Rough figures, taken from calculations and perturbed at random.

Modelling Be_B-Si_As in cubic boron arsenide with approximate HSE06 hybrid DFT, one finds that the Eb (neutral pair from neutral constituents, positive means attraction) is about 0.03 eV.
The approximate r2SCAN meta-GGA prediction for the segregation energy from bulk Si of C_Ge or C_Si at the Si0.5Ge0.5/Si(001) interface (0.84×10¹⁴ per cm²) (remark: the alloy is an ordered stand-in) is -0.07 eV.
The metastable Ec − ε(+/0) for I on Te's site next to a vacancy of Cd in zinc-blende CdTe (F-43m), according to approximate HSE06 hybrid DFT, is about 1.3 eV.
Q: What is the approximate r²SCAN+rVV10 with HSE06 band edges conduction band offset (CaI2 relative to WSi2N4) for the CaI2/WSi2N4 vdW heterojunction? A: 0.88 eV.
For a (11-21) grain boundary in Ru with interstitial S at site 1, the segregation energy per defect expected from approximate r²SCAN (VASP, on a learned potential's structure, grain ang: 14, mesh ang: 32, relaxed ang: 10) is about -1.05 eV.
Approximate HSE06 hybrid DFT predicts the Eb (neutral pair from neutral constituents, positive means attraction) for Fe_Ga-Ge_Ga in wurtzite gallium nitride to be about 1.1 eV.
The predicted Eb (neutral pair from neutral constituents, positive means attraction) for N_O-Sr_Hf in o-hafnia (Pca2_1), using approximate HSE06 hybrid DFT, is 2.3 eV.
Approximate r2SCAN meta-GGA puts the impurity-vacancy binding energy (positive for attraction) for Ta migration by the vacancy mechanism in Ir (Fm-3m, fcc, on Ir's site, paired with a vacancy of Ir) at -0.08 eV.
Density functional theory with approximate r²SCAN+rVV10 with HSE06 band edges puts the conduction band offset (Ba2ZnO3 relative to SiSe2) for the C2/c Ba2ZnO3(001)/Ibam SiSe2(110) interface at 2.6 eV.
For Rh(111) in contact with CaCO3(10−14) (remark: this method failed a lab check: a work of adhesion's change between two substrates), we find the approximate r²SCAN+rVV10 work of separation W_sep to be about 0.80 J/m^2.
Within approximate HSE06 hybrid DFT, the energy of the substitutional solute deep inside the Ge region, relative to the primary interface site for Be_Ge at the GaAs/Ge(001) heterointerface (1.55×10¹⁴ per cm²) comes to 0.63 eV.
The interface segregation energy with respect to a bulk-like site in Al0.5Ga0.5As that approximate HSE06 hybrid DFT assigns to silicon substituted for aluminum or gallium at the interface between Al0.5Ga0.5As and the GaAs(001) substrate (1.56×10¹⁴ per cm²) is 0.05 eV.
Within approximate r²SCAN+rVV10 with HSE06 band edges, the barrier height ΦBn for P2/c InNbO4(110) contacted by Fm-3m YB12(110) (remark: this method failed a lab check: a barrier's change between two metals on one substrate) comes to about 1.46 eV.
The value we adopt for the approximate r²SCAN+rVV10 with HSE06 band edges valence band offset (BiBrTe relative to CdI2) of the CdI2/BiBrTe vdW heterojunction (remark: this method failed a lab check: barrier for holes) is about 0.3 eV.
